crystal & symmetry & functional & remark & lower limit of lattice thermal conductivity [W/(m·K)] \\
\hline
trigonal indium silver tin phosphide In$_{3}$Ag$_{2}$Sn$_{2}$P$_{4}$ & P3, no. 143 & ML-r²SCAN+rVV10 & probably metallic, and in good metals electrons carry most of the heat & 0.53 \\